Estimates, from a fitted model

Table. ML-estimated band gap energy [electron-volts].
Mg1.8Hg0.2SiS4: 3.48
samarium bismuth copper sulfide (Sm<sub>0.4</sub>Bi<sub>0.6</sub>Cu<sub>3</sub>S<sub>3</sub>): 1.12
Cu<sub>0.42</sub>Bi<sub>2</sub>Se<sub>2.99</sub>Te<sub>0.01</sub>: 0.62
LaHoS3: 2.21
indium silver molybdenum oxide (InAgMo<sub>2</sub>O<sub>8</sub>): 2.76
Ag3B6F12O4Br: 4.66
lead barium selenide (Pb<sub>0.25</sub>Ba<sub>0.75</sub>Se): 1.85
LiScTe2: 1.16